Please note that all values here are machine-learned estimates of the indicated method's results, not actual calculations or measurements. Some random noise has been added.

In this work, the impurity-modified work of separation for the Ru(0001)/C-terminated W2C(110) stack with 13.4 B atoms per square nanometre between the layers (remark: this method has passed no lab check, and failed one on pairs that react) at the surrogate r²SCAN+rVV10 level is 3.8 J/m2.
In the surrogate HSE06 description of a pair made of an Al interstitial defect and a S dopant on an O site in ZrSiO4 (zirconium(IV) silicate) (I4_1/amd, tetragonal), the pairing energy (positive means attraction) for neutral pair from neutral constituents is about 0.18 eV.
In the case of W on Ge's site next to interstitial Mn in diamond-cubic Ge (Fd-3m), the association energy for neutral defects (isolated defects minus complex) from surrogate HSE06 is 2.46 eV.
The surrogate r²SCAN+rVV10 work of separation after relaxation for the interface between Ru(0001) and corundum-type In2O3(0001) containing Cl at a dose of 1.1e15 cm^-2 (remark: this method failed a lab check: a work of adhesion's change between two substrates) is 0.7 J/m2.
Property: binding energy of the complex (energy cost of separating the pair) for neutral pair from neutral constituents; system: the S-Li pair (S_i–Li_Si) in diamond cubic silicon; surrogate HSE06 value: 3.1 eV.
For Re(0001)/ZnO(10-10) with Cl at a coverage of 2/3 ML between film and substrate (remark: not checked against measurements), the relaxed separation work expected from surrogate r²SCAN is 0.2 J/m2.
The surrogate HSE06 result for the binding energy of the complex (energy cost of separating the pair) for neutral defects of Ba on In's site next to N on O's site in bixbyite In2O3 (Ia-3) is 0.1 eV.
The interfacial work of separation that surrogate r²SCAN assigns to baddeleyite-type HfO2(-111) coated with TiAl(101), with C at an areal density of 3.1 nm^-2 at the boundary (remark: not checked against measurements) is 1.28 J/m2.
As for Co substituting for Hf neighboring Sr substituting for Hf (CoHf–SrHf) in m-hafnium oxide, the binding energy of the complex (energy released on pairing) for neutral defects with surrogate HSE06 comes out at 0.3 eV.
Using surrogate HSE06, we find that the trapping energy (energy released when the neutral cluster binds one more neutral interstitial) for a complex of one vacancy and one N on adjoining lattice sites in diamond-cubic Ge (Fd-3m) with Mo at an interstitial site attached is 4.5 eV.
What does surrogate r²SCAN give for the relaxed separation energy per unit area of Rh(111) on ZnO(10-10) with an amount of C equivalent to 0.31 ML between them (remark: not checked against measurements)? about 1.2 J/m2.
Checked the surrogate HSE06 binding energy E_b for neutral defects (positive means attraction) for the Ta_i–Li_i center in monoclinic Ga2O3 and got -0.26 eV.
Applied to Ta2C(01-12) coated with Os(0001), with a sheet density of 1.2e15 O atoms per cm² at the boundary (remark: not checked against measurements), surrogate r²SCAN gives the relaxed work of separation as 0.4 J/m2.
The pair binding energy (energy released on pairing) for neutral pair from neutral constituents obtained with surrogate HSE06 for the Co_i–V_In center in zinc blende indium phosphide (F-43m) is 4.2 eV.
Going by surrogate r²SCAN, the interfacial segregation energy for the NiSi2/Ge(111) heterointerface hosting a substitutional Mg atom (remark: an idealized interface) should be -1.2 eV.
The entry for a cluster of three Al substituted next to a vacancy in diamond cubic elemental silicon after capturing an extra Cr atom between lattice sites records the surrogate HSE06 interstitial trapping energy (energy before capture minus energy after, neutral charge states throughout) as 2.3 eV.
